Rough figures, taken from calculations and perturbed at random.

Density functional theory with approximate DFT (r2SCAN) puts the lowest obtained energy ΔE<sub>min</sub> at 4.37 Å defect spacing and charge -4, measured from the closest-pair configuration for a defect pair of C replacing N and the Al vacancy in wurtzite AlN (P6<sub>3</sub>mc, No. 186) (remark: C_N–v_Al(-4) may not be converged; C_N–v_Al can rearrange into a lower defect) at about -1.03 eV.
The table lists the approximate DFT (r2SCAN) lowest obtained energy ΔE<sub>min</sub> at 4.37 Å defect spacing and charge -3, measured from the closest-pair configuration for Y on Al's site next to a vacancy of Al in wurtzite AlN (P63mc) (remark: Y_Al–v_Al can rearrange into a lower defect) as about 0.57 eV.
If you need the lowest obtained energy ΔE<sub>min</sub> at 4.16 Å defect spacing and charge 0, measured from the closest-pair configuration for F on O's site next to N on O's site in ZrSiO4 (I41/amd), approximate DFT (r2SCAN) gives 0.32 eV.
For a defect pair of F replacing O and the O vacancy in rutile GeO<sub>2</sub> (P4<sub>2</sub>/mnm, No. 136), the lowest obtained energy ΔE<sub>min</sub> at 4.3 Å defect spacing and charge +3, measured from the closest-pair configuration expected from approximate DFT (r2SCAN) is -0.16 eV.
Density functional theory with approximate DFT (r2SCAN) puts the lowest obtained energy ΔE<sub>min</sub> at 4.93 Å defect spacing and charge 0, measured from the closest-pair configuration for a defect pair of Cl replacing Se and P replacing Se in 2H-WSe<sub>2</sub> at 0.35 eV.
The approximate DFT (r2SCAN) number for the lowest obtained energy ΔE<sub>min</sub> at 3.56 Å defect spacing and charge +2, measured from the closest-pair configuration of a defect pair of Cl replacing O and Si replacing Al in sapphire (Al<sub>2</sub>O<sub>3</sub>) is 0.13 eV.
The lowest obtained energy ΔE<sub>min</sub> at 4.22 Å defect spacing and charge +2, measured from the closest-pair configuration for a defect pair of Al replacing Y and the O vacancy in C-type Y<sub>2</sub>O<sub>3</sub>, according to approximate DFT (r2SCAN), is about 1.31 eV.
For a defect pair of F replacing O and Si replacing In in bixbyite In<sub>2</sub>O<sub>3</sub>, the lowest obtained energy ΔE<sub>min</sub> at 4.98 Å defect spacing and charge +2, measured from the closest-pair configuration expected from approximate DFT (r2SCAN) is about 0.36 eV.
Checked the approximate DFT (r2SCAN) lowest obtained energy ΔE<sub>min</sub> at 3.73 Å defect spacing and charge +2, measured from the closest-pair configuration for F on O's site next to F on O's site in anatase TiO2 (I41/amd) and got -0.08 eV.
Note on a defect pair of Re replacing W and the Se vacancy in 2H-WSe<sub>2</sub> (P6<sub>3</sub>/mmc, No. 194): lowest obtained energy ΔE<sub>min</sub> at 4.81 Å defect spacing and charge +1, measured from the closest-pair configuration with approximate DFT (r2SCAN) is -0.1 eV.
